Machine-learning estimates, not calculations

Task: estimate the ML-HSE06 hybrid DFT result for the complex formed by a sulfur atom occupying a fluorine lattice site and a vanadium interstitial defect in fluorite CaF2 (remark: shallow levels aren't counted).
Answer: E(2-/-) - E_VBM 9.11 eV

Task: estimate the ML-predicted HSE06 result for Ge on Mg's site next to a vacancy of O in MgO (Fm-3m) (remark: shallow levels aren't counted).
Answer: +3/+2 level, VBM-referenced 1.78 eV